None of the values below was calculated or measured; each is a machine-learned estimate of what the named method would yield. Some random noise has been added.

Question: For the As_Si substitutional defect in the first coordination shell of a single N vacancy in Si2N2O, what is the pair binding strength (energy by which the neutral pair lies below its separate neutral constituents) in ML-estimated HSE06? Answer: 4.7 eV.
Turning to Zr at an interstitial site immediately neighbouring Be at a site normally held by Y in bixbyite Y2O3, the ML-estimated HSE06 binding energy (neutral pair relative to its separate neutral parts, positive if bound) amounts to 8.3 eV.
For a system consisting of the nearest-neighbour pair of F on the O sublattice and a single Cl interstitial in wurtzite ZnO (remark: all defects neutral), the ML-estimated HSE06 pairwise binding energy is 3.7 eV.
In this work, the neutral complex binding energy for Ge substituting for C paired with an interstitial vanadium atom at nearest-neighbour distance in diamond at the ML-estimated HSE06 level is 1.2 eV.
In ML-estimated HSE06, the binding energy (energy released when two neutral defects form a neutral pair) associated with P substituting for O and a vacancy left by a missing O atom side by side in monoclinic ZrO2 is 3.6 eV.
For a single Cr interstitial immediately neighbouring a single In atom replacing Si in 4H-SiC (remark: all defects neutral), we find the ML-estimated HSE06 defect-pair binding energy to be 2.6 eV.
The defect binding energy (pair and separate parts all uncharged, positive means bound) obtained with ML-estimated HSE06 for the 1NN complex of substitutional Bi on the O site with one Na atom in place of a host Sr atom in SrTiO3 is 3.0 eV.
Applied to the 1NN complex of one Ni atom in an interstitial position with the Al_i defect in CdTe (remark: all defects neutral), ML-estimated HSE06 gives the binding energy as about 1.3 eV.
In this work, the pair binding strength (energy by which the neutral pair lies below its separate neutral constituents) for Al at an interstitial site paired with an interstitial Mo atom at nearest-neighbour distance in BAs at the ML-estimated HSE06 level is about 0.99 eV.
We report the ML-estimated HSE06 defect binding energy (pair and separate parts all uncharged, positive means bound) for a complex of Ti occupying one Ge site and P substituting for O at nearest-neighbour separation in GeO2 (P3121) as about -0.5 eV.
Estimated pair binding strength (energy by which the neutral pair lies below its separate neutral constituents) for the 1NN complex of a single F atom replacing O with an extra Au atom between lattice sites in bixbyite Y2O3 (ML-estimated HSE06): 3.1 eV.
With ML-estimated HSE06, the defect-defect binding energy for the nearest-neighbour pair of one Se atom in place of a host Te atom and the Ni interstitial in CdTe (remark: all defects neutral) is 0.4 eV.
Here the binding energy (energy released when two neutral defects form a neutral pair) for a single Li interstitial and an interstitial C atom side by side in AlAs is given by ML-estimated HSE06 as 1.5 eV.
The ML-estimated HSE06 prediction for the complex binding energy (sum of the two neutral formation energies minus that of the neutral pair) of the Hf_i defect and a single S atom replacing As on neighbouring sites in BAs (F-43m) is 0.68 eV.
